Estimates, from a fitted model

Columns: ML-estimated band gap energy [eV]; ML-estimated Debye temperature [K]; ML-estimated volume per atom [Å³]; ML-estimated shear modulus [GPa]
CsLaZnS$_{3}$: 3.5, 200, 29, 16
TmGa3Ag2Te7: 0.9, 170, 29, 17
orthorhombic Cs$_{2}$PtTe$_{2}$ [Immm, no. 71]: 1.5, 130, 38, 10
trigonal Cs$_{3}$Sb$_{0.38}$Bi$_{1.62}$Br$_{9}$ [P$\bar{3}$m1, no. 164]: 2.5, 120, 39, 7.2
Pb$_{3}$In$_{2}$(PO$_{4}$)$_{4}$: 3.9, 330, 13.5, 37
Li3.76K0.24Zn3O5: 3.9, 510, 10.6, 45
orthorhombic Ba$_{2}$SrO$_{3}$ [Fddd, no. 70]: 4.4, 310, 19.8, 41
Cs2ZnSi3Te8 [P212121]: 1.7, 140, 36, 8
Fe$_{4}$As$_{2}$Se$_{2}$O$_{15}$: 2.5, 370, 12.8, 32
In$_{0.29}$Ga$_{0.71}$Sb$_{0.2}$As$_{0.8}$: 0.74, 280, 25, 36
BeP2H4O3.98Eu0.02 [P41212]: 6.6, 360, 11.6, 12
CdAg2GeTe4: 0.73, 160, 31, 14
HgAsS3 [P21/c]: 2.2, 170, 23, 14
Zn$_{0.1}$Mg$_{0.9}$ZrTa$_{2}$O$_{8}$: 4.6, 470, 11.5, 80
KPPdS4: 1.9, 190, 26, 9
WS$_{0.21}$O$_{1.79}$: 1.4, 410, 11.5, 100